Properties predicted by machine learning for known or invented materials (not simulated directly):

Compound & Symmetry & Functional & Plasma energy [eV] \\
\hline
Pr15Zr18Ta18Co6C16 & R-3m & ML-r2SCAN meta-GGA & 1.80 \\
La2Zn3BiPd6Au4 & P-3m1 & ML-r2SCAN meta-GGA & 3.96 \\
cubic EuC$_{10}$ & #204 & ML-r2SCAN meta-GGA & 1.28 \\
tetragonal Bi$_3$Rh$_4$Zr$_2$Sb & #115 & ML-r2SCAN+rVV10 & 2.83 \\
Sr2Pd6BiHf & C2/m & ML-r2SCAN+rVV10 & 2.95 \\
tetragonal Ga$_4$Rh$_5$Nb & #123 & ML-r2SCAN meta-GGA & 4.49 \\
monoclinic Ag$_2$La$_5$ & #15 & ML-r2SCAN meta-GGA & 1.72 \\
triclinic Tl$_3$Mn$_2$O$_8$ & #2 & ML-r2SCAN+U & 0.89 \\